Machine-learning estimates, not calculations

ML-r2SCAN+rVV10 predicts that PbS(111) (Fm-3m)/MgF2(101) (P42/mnm) has a work of separation of 0.2 J/m².
ML-r2SCAN+rVV10 gives I41/amd WB(001) on I-4 ZnIn2Te4(100) (remark: this method failed a lab check: work of separation) a work of separation of 1.1 J/m².
ML-r2SCAN+rVV10 predicts that Ca(111) on a RuB2(110) substrate (remark: this method has passed no lab check, and failed one on pairs that react) has a work of separation of 2.6 J/m².
ML-r2SCAN+rVV10 gives AlTi4N3(0001) (P63/mmc)/Tm(10-10) (P63/mmc) a work of separation of 3.2 J/m².
ML-r2SCAN+rVV10 gives CdS(0001)A (P63mc)/InSe(0001) (P63/mmc) a work of separation of 0.3 J/m².
ML-r2SCAN+rVV10 predicts that ZrB12(100) (Fm-3m)/NaMgF3(010) (Pnma) (remark: this method failed a lab check: work of separation) has a work of separation of 1 J/m².
ML-r2SCAN+rVV10 predicts that R3c BiFeO3(11-20) on P-43m Cu3TaS4(110) has a work of separation of 1 J/m².
ML-r2SCAN+rVV10 predicts that I4/m Ti5Te4(110) on P63mc MgTe(10-10) (remark: this method failed a lab check: work of separation) has a work of separation of 0.3 J/m².